Compound  Space group  Functional  R at λ = 450 nm [%]
hexagonal Sc3Zn2FeTe2  P6_3mc, no. 186  ML-r2SCAN  43.5
orthorhombic FeCoNiPt2Rh  Cmcm, no. 63  ML-r2SCAN  65.2